Properties predicted by machine learning for known or invented materials:

| compound | space group | functional | smallest intraband plasma frequency [eV] |
|---|---|---|---|
| Ga6Fe5SnAs2Pt4 | R-3m | ML-r2SCAN | 1.81 |